According to ML-r2SCAN with spin–orbit coupling, Sr2SiSe4 (Ama2) has a valence spin splitting of 0.4 meV.

At the ML-r2SCAN with spin–orbit coupling level, K3Ag3Ta2S8 (R3m) shows a valence spin splitting of 0.0 meV.

At the ML-r2SCAN with spin–orbit coupling level, AlAg7S4 (P4/n) shows a valence spin splitting of 0.0 meV.

According to ML-r2SCAN with spin–orbit coupling, C7H5AuSe2S (P21/c) has a valence spin splitting of 0.0 meV.